Calculated results with some random noise added

Crystal & Space group & System & Functional & Result \\
\hline
polar orthorhombic HfO2 & - & La on Hf's site next to interstitial H & approximate HSE06 & binding energy (positive if they attract) (between neutral defects) 4.89 eV \\
monoclinic ZrO2 & - & Ge on Zr's site next to Ta on Zr's site & approximate HSE06 & E_B (neutral) 0.87 eV \\
SiC & P63mc & bismuth hopping via vacancies, 4H, on Si's site, paired with a vacancy of Si, charge +1, unpaired electrons: 2 & approximate r2SCAN & migration barrier (within the (0 0 1) plane) 6.31 eV \\